Approximate values: calculated results with some random noise added.

Note on FeP2(001)/AgCoO2(0001): Ec(FeP2) - Ec(AgCoO2) with approximate r2SCAN+rVV10 with HSE06 band edges is about -0.22 eV.
Estimated segregation energy from bulk In0.5Al0.5As for the Ga-on-Al or Ga-on-In substitutional defect at the interface of In0.5Al0.5As on (001) InP (1.43 × 10¹⁴ atoms per square centimeter) (approximate HSE): -0.03 eV.
For the complex formed by a substitutional nitrogen impurity at the oxygen site and a vacant indium site in InGaZnO4 (IGZO) (P2/m, chemically ordered alloy), approximate HSE gives the metastable E_CBM - E(2-/-) as about -0.28 eV.
Property: Ev(MoSi2N4) - Ev(MoSe2); system: the MoSe2/MoSi2N4 vdW heterojunction (remark: this method failed a lab check: barrier for holes); approximate r2SCAN+rVV10 with HSE06 band edges value: 0.1 eV.
